# Approximate values from a learned model for known or invented materials (not first-principles results)

When Ge(110) covered by WIr is calculated with ML-r²SCAN with HSE06 band edges (remark: this method failed a lab check), the n-type Schottky barrier is 0.55 eV.